Surrogate-model predictions

Formula & Functional & Ideal work of separation (W_sep) [J/m^2] \\
\hline
anti-ThCr2Si2-type Gd2BiO2(001) covered by fcc Pd(110) & ML-estimated r2SCAN+rVV10 & 3.81 \\
F-43m GaAs(100) on P63mc PbI2(0001) & ML-estimated r2SCAN+rVV10 & 0.24 \\